Neural-network predictions (not calculations)

We ran ML-r2SCAN+rVV10 on P212121 Ag2GeO3 (010) on F-43m InP (110) and found that its closest atomic contact across the interface is 2.0 Å.
When Cs3AlO3 [P21/c] is calculated with ML-r2SCAN+rVV10 shifted to the HSE06 gap, the direct absorption onset at α = 10 μm⁻¹ is 5.3 eV.
We ran ML-r²SCAN on BrF2 [Pbca] and found that its K/μ is 1.8.
We ran ML-r2SCAN+rVV10 on CdGa2SnAs4 [Pmn21] and found that its V/N is 25 Å³/atom.
When Sr2LaAg3O6 [P4/mmm] is calculated with ML-r²SCAN, the unscreened Drude plasma energy is 3.3 eV.
When CaAl12 [I4/mmm] is calculated with ML-r²SCAN, the electronic density of states at the Fermi level N(EF) is 0.40 per eV per atom.
We ran ML-r2SCAN+rVV10 on Ag2HgSiTe3S [P-1] and found that its C11 is 51 GPa.
When Na8GaRhF14 [F-43m] is calculated with ML-r²SCAN, the gap to the next-higher conduction band is 0.3 eV.
We ran ML-r²SCAN on Li6Sn5Ir4Rh3 [Pm] and found that its estimated SOC-corrected band gap is 0.0 eV.
We ran ML-HSE06 + spin-orbit coupling on the GaAsP (75% P)/In0.375Al0.625As0.5Sb0.5 heterojunction (substrate: InP(001)) and found that its estimated bandgap of In0.375Al0.625As0.5Sb0.5 is 1.3 eV.
When interstitial gallium (Ga(i)) in CdMgGe2P4 [I-4] is calculated with ML-r2SCAN, against HSE06's band edges, the depth of the defect's deepest level from the nearer band edge is 0.7 eV.
When substitutional praseodymium on the barium site (Pr(Ba)) in BaSi(AsO4)2 [C2/m] (Δμ at the growth limit of lowest defect ΔHf) is calculated with ML-r2SCAN with HSE06 band edges (remark: further charges may be stable), the energy of formation for net charge -1 with the electron chemical potential at the VBM is 6.3 eV.
When C2/m CuAl (001) on Fm-3m PtIn2 (110) is calculated with ML-r2SCAN+rVV10, the contact potential difference Φ(CuAl) − Φ(PtIn2) is -0.1 eV.
When Sb4S10 [P-1] is calculated with ML-DD-r2SCANH, the Eg^dir − Eg (DD-r2SCANH) is 0.08 eV.
We ran ML-r2SCAN + spin-orbit coupling on C12H11N2O8V [P21/m] and found that its energy separation of the spin-split valence bands is 0.0 meV.
When La2PoO5 [I4/m] is calculated with ML-r2SCAN shifted to the HSE06 gap, the birefringence Δn at 589 nm is 0.12.